At the ML-r2SCAN with hybrid band edges level, amorphous Ta0.9Si0.1O2.45 on In2AsP (remark: a learned potential made the glass; this method failed a lab check) shows an electron injection barrier of 2.23 eV. According to ML-r2SCAN with hybrid band edges, an a-Hf0.9Pr0.1O1.95 gate dielectric on ML molybdenum disulfide (remark: a learned potential made the glass; this method failed a lab check; 4f levels left out) has an electron injection barrier of 2.60 eV. According to ML-r2SCAN with hybrid band edges, amorphous Be2Ta2O7 on GaSb (remark: a learned potential made the glass; this method failed a lab check) has an electron injection barrier of 1.75 eV. According to ML-r2SCAN with hybrid band edges, amorphous Hf0.8Sr0.2O1.8 on SiGe (remark: a learned potential made the glass; this method failed a lab check) has an electron injection barrier of 2.16 eV. According to ML-r2SCAN with hybrid band edges, an a-Mg0.7B0.3O1.15 gate dielectric on 3C-SiC (remark: a learned potential made the glass; this method failed a lab check) has an electron injection barrier of 3.24 eV. At the ML-r2SCAN with hybrid band edges level, an a-Si0.6Sr0.4O1.6 gate dielectric on Ga2AsP (remark: a learned potential made the glass; this method failed a lab check) shows an electron injection barrier of 2.31 eV. At the ML-r2SCAN with hybrid band edges level, an a-Al0.8Ga0.2O1.5 gate dielectric on ML tungsten diselenide (remark: a learned potential made the glass; this method failed a lab check) shows an electron injection barrier of 0.74 eV. According to ML-r2SCAN with hybrid band edges, an a-ZrO2 gate dielectric on SiGe3 (remark: a learned potential made the glass; this method failed a lab check) has an electron injection barrier of 1.76 eV. According to ML-r2SCAN with hybrid band edges, an a-Pb0.8Ga0.2O1.9 gate dielectric on gallium nitride (remark: a learned potential made the glass; this method failed a lab check) has an electron injection barrier of 0.12 eV. At the ML-r2SCAN with hybrid band edges level, amorphous Sc1O1.29N0.14 on GaN (remark: a learned potential made the glass; this method failed a lab check) shows an electron injection barrier of 1.50 eV. At the ML-r2SCAN with hybrid band edges level, amorphous Si0.6Be0.4O1.6 on AlGaAs2 (remark: a learned potential made the glass; this method failed a lab check) shows an electron injection barrier of 2.80 eV. At the ML-r2SCAN with hybrid band edges level, amorphous B0.9Al0.1O1.5 on InP (remark: a learned potential made the glass; this method failed a lab check) shows an electron injection barrier of 4.94 eV. According to ML-r2SCAN with hybrid band edges, an a-YErO3 gate dielectric on gallium nitride (remark: a learned potential made the glass; this method failed a lab check; 4f levels left out) has an electron injection barrier of 1.31 eV. According to ML-r2SCAN with hybrid band edges, an a-Ga0.6P0.4O1.9 gate dielectric on indium phosphide (remark: a learned potential made the glass; this method failed a lab check) has an electron injection barrier of 2.45 eV. According to ML-r2SCAN with hybrid band edges, an a-Ca0.6Ge0.4O1.02N0.25 gate dielectric on gallium nitride (remark: a learned potential made the glass; this method failed a lab check) has an electron injection barrier of 1.02 eV. According to ML-r2SCAN with hybrid band edges, an a-Nd0.7Al0.3O1.09N0.27 gate dielectric on AlGaAs2 (remark: a learned potential made the glass; this method failed a lab check; 4f levels left out) has an electron injection barrier of 1.05 eV. At the ML-r2SCAN with hybrid band edges level, an a-Ba0.8Be0.2O gate dielectric on ML molybdenum disulfide (remark: a learned potential made the glass; this method failed a lab check) shows an electron injection barrier of 2.96 eV. At the ML-r2SCAN with hybrid band edges level, amorphous Ta0.7Si0.3O2.35 on SiGe (remark: a learned potential made the glass; this method failed a lab check) shows an electron injection barrier of 1.13 eV. At the ML-r2SCAN with hybrid band edges level, an a-Be0.8Ti0.2O1.2 gate dielectric on ML molybdenum disulfide (remark: a learned potential made the glass; this method failed a lab check) shows an electron injection barrier of 2.09 eV. According to ML-r2SCAN with hybrid band edges, an a-Al0.8Er0.2O1.5 gate dielectric on silicon (remark: a learned potential made the glass; this method failed a lab check; 4f levels left out) has an electron injection barrier of 1.62 eV. According to ML-r2SCAN with hybrid band edges, an a-Si0.7Hf0.3O2 gate dielectric on SiGe (remark: a learned potential made the glass; this method failed a lab check) has an electron injection barrier of 3.07 eV. At the ML-r2SCAN with hybrid band edges level, an a-Al0.9Nd0.1O1.09N0.27 gate dielectric on gallium nitride (remark: a learned potential made the glass; this method failed a lab check; 4f levels left out) shows an electron injection barrier of 2.08 eV. At the ML-r2SCAN with hybrid band edges level, amorphous Mg0.7Y0.3O1.59N0.18 on GaN (remark: a learned potential made the glass; this method failed a lab check) shows an electron injection barrier of 1.31 eV. According to ML-r2SCAN with hybrid band edges, an a-ZrO2 gate dielectric on ML tungsten disulfide (remark: a learned potential made the glass; this method failed a lab check) has an electron injection barrier of 1.41 eV. At the ML-r2SCAN with hybrid band edges level, an a-Sn0.6Zr0.4O1.4 gate dielectric on 4H-SiC (remark: a learned potential made the glass; this method failed a lab check) shows an electron injection barrier of -1.02 eV. At the ML-r2SCAN with hybrid band edges level, an a-B0.8Ta0.2O1.7 gate dielectric on ML molybdenum ditelluride (remark: a learned potential made the glass; this method failed a lab check) shows an electron injection barrier of 1.31 eV. According to ML-r2SCAN with hybrid band edges, an a-Zr0.7P0.3O1.31N0.56 gate dielectric on gallium nitride (remark: a learned potential made the glass; this method failed a lab check) has an electron injection barrier of 1.37 eV. At the ML-r2SCAN with hybrid band edges level, amorphous Ta1O1.52N0.65 on InGaAs2 (remark: a learned potential made the glass; this method failed a lab check) shows an electron injection barrier of 1.50 eV. According to ML-r2SCAN with hybrid band edges, an a-Y0.6Nb0.4O1.16N0.5 gate dielectric on ML molybdenum disulfide (remark: a learned potential made the glass; this method failed a lab check) has an electron injection barrier of 1.97 eV. According to ML-r2SCAN with hybrid band edges, an a-HfO1.71N0.19 gate dielectric on ML molybdenum diselenide (remark: a learned potential made the glass; this method failed a lab check) has an electron injection barrier of 1.82 eV. At the ML-r2SCAN with hybrid band edges level, an a-Hf0.5La0.5O0.39N0.91 gate dielectric on gallium nitride (remark: a learned potential made the glass; this method failed a lab check) shows an electron injection barrier of 0.58 eV. According to ML-r2SCAN with hybrid band edges, an a-Hf0.7Si0.3O1.71N0.19 gate dielectric on silicon (remark: a learned potential made the glass; this method failed a lab check) has an electron injection barrier of 1.58 eV.